# Values estimated by a neural network for known or invented materials (not simulated directly)

We ran ML-r2SCAN on a neutral manganese vacancy (VMn) in monoclinic Mn6AuSi [C2/m, monoclinic] (Mn-rich regime) and found that its defect formation enthalpy ΔHf is 1.06 eV.
When a neutral aluminum vacancy (VAl) in cubic Ta3Al2Co [P4132, cubic] (Al-rich regime) is calculated with ML-r2SCAN, the defect formation enthalpy ΔHf is 3.31 eV.
When a neutral niobium vacancy (VNb) in monoclinic Nb4OsSi3 [P21, monoclinic] (Nb-rich regime) is calculated with ML-r2SCAN, the defect formation enthalpy ΔHf is 2.59 eV.
When a neutral oxygen vacancy (VO) in orthorhombic CaWO3 [Pnma, orthorhombic] (O-rich regime) is calculated with ML-r2SCAN+U, the defect formation enthalpy ΔHf is 5.63 eV.
When a neutral O vacancy in FePtSnO6 [P42nm] (O-rich) is calculated with ML-r2SCAN, the defect formation enthalpy ΔHf is 2.00 eV.
We ran ML-r2SCAN+U on a neutral oxygen vacancy (VO) in rhombohedral Na3Fe(SO4)3 [R-3, rhombohedral] (O-rich regime) and found that its defect formation enthalpy ΔHf is 2.70 eV.
When a neutral oxygen vacancy (VO) in triclinic Rb2Sr2NpSi3Sn2O15 [P-1, triclinic] (O-rich regime) is calculated with ML-r2SCAN, the defect formation enthalpy ΔHf is 4.33 eV.
When a neutral N vacancy in Zr24Sb2Te6P3N [P-3m1] (N-rich) is calculated with ML-r2SCAN, the defect formation enthalpy ΔHf is 3.64 eV.